Estimates for ideal, clean interfaces

At the surrogate r²SCAN+rVV10 level, a film of Zr₅Si₃ (0001) (P6₃/mcm) on BaMg₂Sb₂ (0001) (P3̄m1) (remark: this method failed a lab check: work of separation) shows a W_sep of 2.4 J/m².
At the surrogate r²SCAN+rVV10 level, a film of LuIr₂ (100) (Fd3̄m) on ruthenium (101̄0) (P6₃/mmc) shows a W_sep of 4.4 J/m².
At the surrogate r²SCAN+rVV10 level, Pm-3m HfRu(100) on I4/mmm K2UO4(001) (remark: this method failed a lab check: work of separation) shows a W_sep of 1.5 J/m².
According to surrogate r²SCAN+rVV10, a film of niobium tetratelluride (100) (P4/mcc) on dirhodium phosphide (110) (Fm3̄m) has a W_sep of 1.2 J/m².
According to surrogate r²SCAN+rVV10, a film of silver bromide (100) (Fm3̄m) on Ca₃PN (100) (Pm3̄m) has a W_sep of 1.5 J/m².
According to surrogate r²SCAN+rVV10, a film of copper germanide (001) (Pmmn) on strontium zirconate (100) (Pm3̄m) (remark: this method failed a lab check: work of separation) has a W_sep of 1.3 J/m².
According to surrogate r²SCAN+rVV10, a film of TbMg (111) (Pm3̄m) on cadmium diarsenide (100) (I4₁22) (remark: this method failed a lab check: work of separation) has a W_sep of 2.5 J/m².
According to surrogate r²SCAN+rVV10, tantalum (110) deposited on Pd-ended PdCoO₂ (0001) (remark: this method has passed no lab check, and failed one on pairs that react) has a W_sep of 6 J/m².
At the surrogate r²SCAN+rVV10 level, a film of NbRu (111) (P4/mmm) on NbBO₄ (110) (I4₁/amd) (remark: this method failed a lab check: work of separation) shows a W_sep of 2.4 J/m².
According to surrogate r²SCAN+rVV10, a film of dimolybdenum nitride (101) (I4₁/amd) on V₂B₃ (111) (Cmcm) has a W_sep of 4.7 J/m².
According to surrogate r²SCAN+rVV10, Fd-3m C(110) on R-3 ZnTiO3(10-14) has a W_sep of 1.4 J/m².
At the surrogate r²SCAN+rVV10 level, R-3m PtCoO2(0001) on R-3 Y6WO12(10-11) (remark: this method failed a lab check: work of separation) shows a W_sep of 2.4 J/m².
At the surrogate r²SCAN+rVV10 level, a film of Mo₃Ga (100) (Pm3̄n) on tin diselenide (0001) (P3̄m1) (remark: this method failed a lab check: work of separation) shows a W_sep of 3 J/m².
According to surrogate r²SCAN+rVV10, Pm-3m CoGa(110) on Pnma Ni2Si(001) has a W_sep of 3.1 J/m².
At the surrogate r²SCAN+rVV10 level, a film of molybdenum ditelluride (001) (P2₁/m) on potassium aurate (010) (Pmmm) (remark: this method failed a lab check: work of separation) shows a W_sep of 0.2 J/m².
According to surrogate r²SCAN+rVV10, a film of LiGa (110) (Fd3̄m) on LuRh₂ (110) (Fd3̄m) has a W_sep of 2.9 J/m².
At the surrogate r²SCAN+rVV10 level, Fm-3m Au(110) on Fm-3m Co2FeAl(110) shows a W_sep of 3.2 J/m².
According to surrogate r²SCAN+rVV10, a film of trimolybdenum silicide (100) (Pm3̄n) on tantalum arsenide (001) (I4₁md) has a W_sep of 5.5 J/m².
At the surrogate r²SCAN+rVV10 level, a film of magnesium (101̄1) (P6₃/mmc) on strontium titanate (110) (Pm3̄m) (remark: this method failed a lab check: work of separation) shows a W_sep of 1.2 J/m².
At the surrogate r²SCAN+rVV10 level, Imma BaPbO3(110) on Pn-3m Cu2O(111) shows a W_sep of 1.6 J/m².
At the surrogate r²SCAN+rVV10 level, a film of Sr₃SnO (100) (Pm3̄m) on indium monotelluride (111) (Fm3̄m) shows a W_sep of 1.6 J/m².
At the surrogate r²SCAN+rVV10 level, a film of SrPd₂ (100) (Fd3̄m) on Bi₂TeO₅ (100) (Aem2) (remark: this method failed a lab check: work of separation) shows a W_sep of 1.3 J/m².
According to surrogate r²SCAN+rVV10, a film of thorium mononitride (111) (Fm3̄m) on yttrium iodide (0001) (R3̄) (remark: this method failed a lab check: work of separation) has a W_sep of 0.5 J/m².
According to surrogate r²SCAN+rVV10, a film of technetium (101̄0) (P6₃/mmc) on zirconium nitride (100) (Fm3̄m) has a W_sep of 3.2 J/m².
According to surrogate r²SCAN+rVV10, a film of boron phosphate (100) (I4̄) on SrAu₂O₄ (112) (I4₁/a) has a W_sep of 1.6 J/m².
At the surrogate r²SCAN+rVV10 level, P4/mmm TiAlN2(001) [rock salt (100)] on Fd-3m MgRh2O4(100) (remark: this method failed a lab check: work of separation) shows a W_sep of 4 J/m².
At the surrogate r²SCAN+rVV10 level, a film of molybdenum dioxide (001) (P4₂/mnm) on barium trisulfide (001) (P4̄2₁m) (remark: this method failed a lab check: work of separation) shows a W_sep of 1.3 J/m².
According to surrogate r²SCAN+rVV10, a film of nickel carbide (011̄2) (R3̄c) on molybdenum phosphide (101̄0) (P6̄m2) has a W_sep of 3.9 J/m².
According to surrogate r²SCAN+rVV10, a film of ThRh₃ (111) (Pm3̄m) on germanium telluride (100) (Fm3̄m) (remark: this method failed a lab check: work of separation) has a W_sep of 2.7 J/m².
At the surrogate r²SCAN+rVV10 level, a film of yttrium phosphide (100) (Fm3̄m) on TbHg (100) (Pm3̄m) shows a W_sep of 1.9 J/m².
According to surrogate r²SCAN+rVV10, Fm-3m Ar(100) on Pnna GeAsSe(001) has a W_sep of 0.1 J/m².
According to surrogate r²SCAN+rVV10, I4/mmm TiGa3(112) on I4/mmm Gd2BiO2(101) has a W_sep of 1.5 J/m².